Estimates for ideal, clean interfaces

According to surrogate r2SCAN+rVV10, cubic La(111) grown on monoclinic Cu2SiS3(010) (remark: this method failed a lab check: work of separation) has an ideal work of separation of 2.33 J/m^2.